Machine-learning estimates, not calculations

{"formula": "Sr2ZnN2 (001) on a KHoS2 (10-11) substrate", "xc": "ML-estimated r2SCAN+rVV10", "work of separation W_sep [J m⁻²]": 0.6}
{"formula": "ZnPdF6 (01-12) on a rhombohedral Ga2O3 (01-12) substrate", "xc": "ML-estimated r2SCAN+rVV10", "work of separation W_sep [J m⁻²]": 1}
{"formula": "LaTe (100) on a SrMg2N2 (0001) substrate", "xc": "ML-estimated r2SCAN+rVV10", "remark": "this method failed a lab check: work of separation", "work of separation W_sep [J m⁻²]": 0.9}
{"formula": "Nb (110) deposited on RuO2 (101) (rutile structure)", "xc": "ML-estimated r2SCAN+rVV10", "remark": "this method has passed no lab check, and failed one on pairs that react", "work of separation W_sep [J m⁻²]": 4.8}